Within ML-r2SCAN meta-GGA, Ti4RuGe (P3m1) is found to have an upper limit of the phonon spectrum of 315 cm^-1.

Al2(CN2)3 (R-3c) was studied in ML-r2SCAN meta-GGA, where its upper limit of the phonon spectrum equals 2336 cm^-1.

Li4TiAl5As3Se7 (P-1) was studied in ML-r2SCAN meta-GGA, where its upper limit of the phonon spectrum equals 455 cm^-1.

Within ML-r2SCAN meta-GGA, SrInAlS4 (Cmcm) is found to have an upper limit of the phonon spectrum of 509 cm^-1.

Within ML-r2SCAN meta-GGA, Pb2SrWO6 (Pnma) is found to have an upper limit of the phonon spectrum of 847 cm^-1.

Within ML-r2SCAN meta-GGA, CuZn (Pm-3m) is found to have an upper limit of the phonon spectrum of 222 cm^-1.

Within ML-r2SCAN+rVV10, RhBr3 (C2/m) is found to have an upper limit of the phonon spectrum of 263 cm^-1.

Within ML-r2SCAN+rVV10, Fr4SnCl6 (R-3c) is found to have an upper limit of the phonon spectrum of 202 cm^-1.